Machine-learning estimates, not calculations

* WSi2 (101)/ZrW2 (110) interface: ML-r2SCAN+rVV10 work of separation 4.9 J/m²
* Im-3m Na(110) on Fm-3m Li3Sb(110): ML-r2SCAN+rVV10 (remark: this method failed a lab check: work of separation) work of separation 0.6 J/m²
* Ti2AlN (0001)/ZrTe (11-20) interface: ML-r2SCAN+rVV10 work of separation 3 J/m²
* Nb5B6 (010)/LaSn3 (110) interface: ML-r2SCAN+rVV10 work of separation 3.1 J/m²
* HgPo (110)/KErS2 (10-14) interface: ML-r2SCAN+rVV10 (remark: this method failed a lab check: work of separation) work of separation 0.6 J/m²
* F-43m AlAs(111)A on R-3m RbLuSe2(0001): ML-r2SCAN+rVV10 work of separation 0.3 J/m²
* Sb (0001)/Bi3Se4 (0001) interface: ML-r2SCAN+rVV10 work of separation 0.4 J/m²
* SrNb4O6 (001)/ZnSiAs2 (101) interface: ML-r2SCAN+rVV10 (remark: this method failed a lab check: work of separation) work of separation 0.9 J/m²
* Fm-3m Ag(111) on I4/mmm Rb2HgO2(001): ML-r2SCAN+rVV10 (remark: this method failed a lab check: work of separation) work of separation 0.3 J/m²
* HfN (100)/HfGeO4 (001) interface: ML-r2SCAN+rVV10 (remark: this method failed a lab check: work of separation) work of separation 2.6 J/m²
* Ni (111)/Bi2O3 (010) interface: ML-r2SCAN+rVV10 (remark: this method failed a lab check: work of separation) work of separation 1 J/m²
* Al3Sc (111)/TiO2-ended SrTiO3 (001) interface: ML-r2SCAN+rVV10 (remark: this method failed a lab check: a work of adhesion's change between two substrates) work of separation 1.5 J/m²